# Neural-network predictions for known or invented materials (not first-principles results)

Q: What does ML-BEEF-vdW, on RPBE's structures give for the (101) facet of orthorhombic PdPtSc (#62)?
A: The E_ads(H) from BEEF-vdW is -0.39 eV.

Task: estimate the ML-DFT-r2SCAN result for the (001) facet of monoclinic Rh2TlO4 (#11).
Answer: O adsorption energy (r2SCAN) 3.54 eV

Q: What does ML-RPBE give for the (10-10) facet of hexagonal GaBaSi (#194)?
A: The Ead of H using RPBE is -0.23 eV.

Q: What does an ML model of the study of adsorption in HSE06 (starting from r2SCAN's structures) give for the (21-31) facet of rhombohedral La6SiO12 (#148)?
A: The HSE06 adsorption energy of O is 2.10 eV.

Task: estimate the ML-RPBE result for the (201) surface of LiAlSi3 (Pnma).
Answer: Ead of H using RPBE -0.40 eV

Q: What does ML-RPBE give for the (100) facet of monoclinic ZnMnY4 (#15)?
A: The OH adsorption energy using the revised PBE functional of Hammer, Hansen and Nørskov is -2.29 eV.

Task: estimate the ML model of the study of adsorption in HSE06+D4 (starting from r2SCAN's structures) result for the (20-21) facet of hexagonal Fe3GePo (#187).
Answer: Cl* adsorption energy ΔE_ads (hybrid DFT, HSE06+D4) -1.26 eV

Task: estimate the ML-RPBE result for the (30-31) facet of hexagonal GaCr4C2S (#187).
Answer: Ead of N using RPBE -0.41 eV

Task: estimate the ML-RPBE result for the (10-12) facet of hexagonal Hg2Ti6ClC3 (#194).
Answer: Ead of H using RPBE -0.91 eV

Q: What does ML-RPBE give for the (11-20) facet of trigonal Pt4In15Zr4Mg5 (#156)?
A: The Ead of H using RPBE is -0.36 eV.

Task: estimate the ML-RPBE result for the (001) facet of triclinic Pt13Te2 (#2).
Answer: Ead of H using RPBE -0.18 eV

Task: estimate the ML-RPBE result for the (100) facet of orthorhombic U2Sc2SrNa3O10 (#62).
Answer: Ead of O using RPBE -0.82 eV